Estimates, from a fitted model

For each compound: ML-estimated lattice constant c [Å]; ML-estimated enthalpy of formation [eV/atom]; ML-estimated Young modulus [gigapascals]; ML-estimated Debye temperature θ_D [kelvin]
Cr5Ga2Si [I4/mcm]: 7.8, -0.20, 207, 473
tetragonal YNi6 [P4/nbm]: 4.66, -0.29, 186, 403
hexagonal PrAu3C15N9F15 [P63/m]: 8.8, -0.75, 13.0, 167
tetragonal CsLiS [P4/nmm]: 7.6, -1.4, 35.4, 226
rhombohedral BaNi3 [R-3m]: 23.6, -0.08, 80, 226
HoSb2BrO4 [P4/mmm]: 8.6, -2.2, 95, 310
trigonal Lu3I8 [P-31m]: 12.9, -1.5, 21.2, 112
trigonal K2CeBr6 [P-3m1]: 9.1, -2.0, 17.4, 141
rhombohedral TmBr3 [R-3]: 16.3, -2.2, 23.1, 139
tetragonal CeZn0.72Mg0.08Sb2 [P4/nmm]: 10.1, -0.8, 80, 229
hexagonal B0.94Cu0.06Cl3.23 [P63/mcm]: 9.4, -1.1, 11.2, 161
trigonal Mg4Sb2O9 [P-3c1]: 12.9, -2.5, 217, 603
Dy6Ga21Co7 [P4/mbm]: 5.2, -0.54, 148, 328
hexagonal Sr4Ge3S9Cl2 [P63]: 10.4, -1.6, 48.0, 258
tetragonal YbTl2Cl4 [I4/mmm]: 14.7, -1.8, 24.4, 134
hexagonal Fe2.01Mn0.03Ge2.73Ti0.25O8 [P63mc]: 9.0, -1.9, 139, 492